Estimates, from a fitted model

For each compound: ML-estimated unit-cell parameter c [angstroms]; ML-estimated bulk modulus [gigapascals]
Sr3CoIr2O9 (P63/mmc, #194): 11.92 152
Ag0.9Ge0.1 (P63/mmc, #194): 4.265 97
Ce0.97Pr0.03Ni1.712As2 (I4/mmm, #139): 10.93 95
RbPb4ClO4 (P4/n, #85): 6.51 20.1
VNa2 (P63/mmc, #194): 11.31 16.4
Cd5P3BrO12 (P63/m, #176): 6.73 93
Dy2Ga9NiSn2 (P4/nmm, #129): 15.43 77
In2CoN2 (I4/mmm, #139): 12.32 123
Sb2Pt15 (R-3, #148): 6.46 247
CaCuZnAs2 (P-3m1, #164): 9.41 61
Ta4Se9Br8 (I4mm, #107): 8.94 23.5
SrAsCl (P63/mmc, #194): 9.91 44.1
Hf2NbIr5Ge2 (P4/mbm, #127): 3.788 237
ErSi2Ag2 (I4/mmm): 10.84 100
NaNiBAs2O11 (P6122, #178): 12.93 41.3
La3Tb(CoP)8 (I4/mmm): 12.12 114